ML estimates for known or invented materials:

Crystal & Theory & Interfacial energy per unit area (γ$_{int}$) [J/m²] \\
\hline
YZn12 on Ga2AsSb(110) & ML-r2SCAN & 0.6 \\
Ti5Sn3 on GaN(10-10) & ML-r2SCAN & 0.0 \\
W on BAs(110) & ML-r2SCAN & 2.1 \\
BePd/c-BN(110) Schottky contact & ML-r2SCAN & 3.6 \\
Gd$_3$Si$_5$/AlGaSb$_2$(110) Schottky contact & ML-r2SCAN & 0.2 \\
tungsten diphosphide/silicon(100) Schottky contact, with segregated Sr & ML-r2SCAN & 1.1 \\
calcium/c-BN(001) Schottky contact & ML-r2SCAN & 2.4 \\
CoZn13 on AlN(000-1) & ML-r2SCAN & 1.7 \\
HfMo$_2$/SiGe(100) Schottky contact & ML-r2SCAN & 0.3 \\
ScIr/β-Ga$_2$O$_3$(100) Schottky contact & ML-r2SCAN & -2.3 \\
PdSi on H-terminated diamond(001) & ML-r2SCAN & 1.4 \\
molybdenum/gallium nitride (0001) Schottky contact & ML-r2SCAN & 1.6 \\
hafnium disilicide/H-terminated diamond(111) Schottky contact & ML-r2SCAN & 0.5 \\
Ti$_2$Cu$_3$/CdZnTe$_2$(001) Schottky contact & ML-r2SCAN & 0.2 \\
VIr/gallium antimonide (100) Schottky contact & ML-r2SCAN & 1.1 \\
MgRh/InAlP$_2$(001) Schottky contact & ML-r2SCAN & -0.2 \\
barium monosilicide/Ga$_2$AsP(001) Schottky contact & ML-r2SCAN & -0.5 \\
Ca$_3$Au/AlGaN$_2$(000$\bar{1}$) Schottky contact & ML-r2SCAN & 0.7 \\
barium monosilicide/beryllium telluride (110) Schottky contact & ML-r2SCAN & -1.1 \\
ErZn$_{12}$/gallium nitride (000$\bar{1}$) Schottky contact & ML-r2SCAN & 1.2 \\
IrSn/germanium(110) Schottky contact & ML-r2SCAN & 0.5 \\
Mo$_3$S$_4$/cadmium telluride (001) Schottky contact & ML-r2SCAN & 0.5 \\
rhodium dioxide/6H-SiC(0001) Schottky contact & ML-r2SCAN & -4.8 \\
Zr$_2$Pd/H-terminated diamond(110) Schottky contact & ML-r2SCAN & 0.7 \\
Ni$_3$Sn$_4$/silicon(100) Schottky contact, with segregated Zr & ML-r2SCAN & 0.6 \\
erbium dihydride/SiGe(100) Schottky contact & ML-r2SCAN & 0.4 \\
MgCu2 on AlN(000-1) & ML-r2SCAN & 1.7 \\
NbGa$_3$/c-BN(001) Schottky contact & ML-r2SCAN & 4.3 \\
NiSi2 on 6H-SiC(0001) & ML-r2SCAN & 1.6 \\
NbCr$_2$/H-terminated diamond(100) Schottky contact & ML-r2SCAN & 3.1 \\
HfRh$_3$/c-BN(001) Schottky contact & ML-r2SCAN & 3.8 \\
PdZn on AlGaN2(0001) & ML-r2SCAN & 1.6 \\